# ML estimates

Q: What does ML-r2SCAN+rVV10 with HSE06 band edges give for a Nb dopant on a Cd site in Mg2Cd3Se5 (I-4m2) (remark: further charges may be stable)?
A: The ε(1+/0) − Ev is 1.61 eV.

Q: What does ML-DD-RSH-CAM give for a Na interstitial in Na4MgWO6 (C2/c) (remark: further charges may be stable)?
A: The ε(1+/0) − Ev is 5.69 eV.

Q: What does ML-r2SCAN with HSE06 band edges give for P vacancy in Zn2Sn2As3P (C2) (remark: further charges may be stable)?
A: The ε(1+/0) − Ev is 0.38 eV.

Q: What does ML-r2SCAN with HSE06 band edges give for antisite H on the N sublattice in delta-NH4Br (remark: further charges may be stable)?
A: The ε(1+/0) − Ev is 2.12 eV.

Task: estimate the ML-HSE result for an O interstitial in MgNbO4 (P2/c) (remark: further charges may be stable).
Answer: ε(1+/0) − Ev 1.19 eV

Q: What does ML-r2SCAN with HSE06 band edges give for a Mg dopant on a La site in La3YO6 (Ia-3) (remark: further charges may be stable)?
A: The ε(1+/0) − Ev is 1.07 eV.

Task: estimate the ML-r2SCAN+rVV10 with HSE06 band edges result for a N dopant on a Se site in Bi2Se3 (C2/m) (remark: further charges may be stable).
Answer: ε(1+/0) − Ev 0.08 eV

Q: What does ML-r2SCAN with HSE06 band edges give for an O dopant on an As site in MgSiAs2 (I-42d) (remark: further charges may be stable)?
A: The ε(1+/0) − Ev is 0.63 eV.